Estimates, from a fitted model

Each compound, then its ML-estimated linear expansion coefficient [×10⁻⁶ K⁻¹]
Nb2CSe: 9
barium orthogermanate (Ba2GeO4): 14
Al1.99V0.01SiO5: 7.4
Co2.7Fe1.3N (Pm-3m): 11
Mo2Pb2Tl2O9: 23
Ca2InCrO5: 11
Hf2SN: 7.9
Cu8.06Pd1.544Ir0.25Sn3.146: 18
Rb2NaInF6: 27
Al2Pt0.15Au0.85: 11
Ta2IrC: 6.0
Zr3Ge2: 10
NiCoSiO4: 10
Co0.87Zn0.13O: 13
Nb5SiB2: 7.5
Ti3Si0.3Ge0.7C2: 9